Rough figures, taken from calculations and perturbed at random

1. monoclinic HfO2 [P21/c], Ca_Hf-S_O pair: approximate HSE06 (remark: Ca_Hf–S_O(+4) may not be converged; the host may rearrange around Ca_Hf(0)) fixed-charge binding energy (q = +4) 3.34 eV
2. silicon, Au substituting for Si next to N at a Si site: approximate HSE06 energy gain upon Au_Si(0) + N_Si(0) → Au_Si–N_Si(0) 1.81 eV
3. wurtzite GaN, first-neighbour pair formed by Mn on the Ga sublattice and the Cd-on-Ga substitution: approximate HSE06 E(+1/0) − E_VBM 0.7 eV
4. α-Al2O3, vacancy on the Al sublattice and an extra H atom between lattice sites side by side: approximate HSE06 (remark: the host may rearrange around v_Al–H_i(-4); v_Al–H_i(-4) may not be converged; v_Al can rearrange into a lower defect) defect-pair binding energy for v_Al(-3) + H_i(-1) → v_Al–H_i(-4) -0.75 eV